Estimates for ideal, clean interfaces

ML-estimated r2SCAN+rVV10 gives a Nb5N6(0001) (P6_3/mcm)/LaCu2(10-11) (P6/mmm) junction a work of separation W_sep of 1.8 J/m^2.
ML-estimated r2SCAN+rVV10 gives a zirconium(0001) (P6_3/mmc)/scandium trialuminide (110) (Pm-3m) junction a work of separation W_sep of 3.4 J/m^2.